Estimated by a model fitted to DFT

AgAuF4(110) on a MgAl2C2(10-11) substrate was studied in ML-r²SCAN+rVV10, where its work of separation equals 1.9 J/m².
Fd-3m SrPd2(111) on Fm-3m Ac(100) was studied in ML-r²SCAN+rVV10, where its work of separation equals 1.9 J/m².
Within ML-r²SCAN+rVV10, P63/mmc TaS2(0001) on F-43m ZnSe(110) (remark: this method failed a lab check: work of separation) is found to have a work of separation of 0.3 J/m².
Within ML-r²SCAN+rVV10, Fm-3m ZrB12(100) on Fm-3m InTe(111) is found to have a work of separation of 1.5 J/m².
Na(110) on an YAlO3(001) substrate was studied in ML-r²SCAN+rVV10 (remark: this method failed a lab check: work of separation), where its work of separation equals 0.6 J/m².
Fm-3m K2SnCl6(100) on P42/mnm RuIn3(001) was studied in ML-r²SCAN+rVV10, where its work of separation equals 0.4 J/m².
Within ML-r²SCAN+rVV10, CoGa3(001) on a NiB(010) substrate is found to have a work of separation of 2.7 J/m².
Within ML-r²SCAN+rVV10, Cu(111) on a SiO2(001) [P4_12_12] substrate (remark: this method failed a lab check: work of separation) is found to have a work of separation of 1.5 J/m².
FePt(001) on a VRh3(110) substrate was studied in ML-r²SCAN+rVV10, where its work of separation equals 5.3 J/m².
HoRh(110) on an InGaP2(112) [zincblende (110)] substrate was studied in ML-r²SCAN+rVV10 (remark: this method failed a lab check: work of separation), where its work of separation equals 2.3 J/m².
Within ML-r²SCAN+rVV10, I41md NbP(001) on I41/a HfGeO4(001) (remark: this method failed a lab check: work of separation) is found to have a work of separation of 2.7 J/m².
Ir(100) on a Ni2Si(101) substrate was studied in ML-r²SCAN+rVV10, where its work of separation equals 5 J/m².
CuSe2(010) on a trigonal SiO2(10-10) substrate was studied in ML-r²SCAN+rVV10 (remark: this method failed a lab check: work of separation), where its work of separation equals 1.3 J/m².
Within ML-r²SCAN+rVV10, tetragonal YSi2(001) on a SrTl(110) substrate is found to have a work of separation of 1.5 J/m².
BaMg2P2(0001) on a SrMg2Bi2(0001) substrate was studied in ML-r²SCAN+rVV10, where its work of separation equals 0.9 J/m².
Cmce P(010) on F-43m SiC(100) was studied in ML-r²SCAN+rVV10, where its work of separation equals 2.6 J/m².